Crystal	Symmetry	System	Functional	Remark	Result
HoNiSb(110) [F-43m]/Si<sub>2</sub>CN<sub>4</sub>(100) [Aea2] interface	-	-	ML-r²SCAN+rVV10	this method failed a lab check	work of separation 1.59 J/m²
a-HfO<sub>2</sub> with a NbY metal gate	-	-	ML-r²SCAN	a learned potential made the glass	unrelaxed work of separation 3.54 J/m²
Mn<sub>3</sub>Cu	I4/mmm	-	ML-r²SCAN	-	predicted band gap 0.00 eV
Ti<sub>10</sub>CoSnSb<sub>4</sub>	I422	-	ML-r²SCAN	-	formation energy -0.51 eV/atom
Ti<sub>3</sub>HfO<sub>8</sub>	C222	Hf<sub>i</sub> defect, at the allowed chemical potentials that minimize its formation energy	ML-r²SCAN with HSE06 band edges	further charges may be stable	formation energy with Fermi level in mid gap -2.72 eV
elemental chromium	Im-3m	Pt in dilute solid solution	ML-r²SCAN	-	heat of solution from its element -0.20 eV
Si<sub>4</sub>As<sub>2</sub>O<sub>11</sub>(1-12) slab	P1	-	ML-r²SCAN	-	surface energy 0.72 J/m2
TbSiAsPH	Pca2<sub>1</sub>	temperature: 300	ML-r²SCAN	-	mean lattice thermal conductivity with one isotope of each element at 300 K by the Boltzmann equation in r2SCAN 10.0 W/(m K)
Ag<sub>2</sub>SbBS<sub>4</sub>	Pmn2<sub>1</sub>	-	ML-GW (G₀W₀@r²SCAN)	-	predicted band gap 1.95 eV
La(SH)S	P2<sub>1</sub>/m	-	ML-B3LYP	-	formation energy -1.63 eV/atom
La<sub>2</sub>NSe	R-3m	-	ML-GGA-PBEsol	-	formation energy -1.73 eV/atom
Ca<sub>4</sub>TeO<sub>3</sub>	Cmmm	-	ML-r²SCAN and r²SCAN+rVV10	-	electronic permittivity 4.47
BL CaSeO<sub>3</sub>	-	-	ML-r²SCAN+rVV10	this method failed a lab check	work of separation 0.311 J/m²
Cu<sub>2</sub>Au<sub>4</sub>AlSn(0001) slab	R-3m	-	ML-r²SCAN	-	surface energy 0.66 J/m2
YTc<sub>2</sub>(10-11) slab	P6<sub>3</sub>/mmc	-	ML-r²SCAN	-	adsorption energy of H by r2SCAN -0.94 eV
Sr<sub>4</sub>Mg<sub>5</sub>Zn<sub>3</sub>In<sub>5</sub>Au<sub>4</sub>	Fmmm	-	ML-r²SCAN	-	plasma frequency 4.26 eV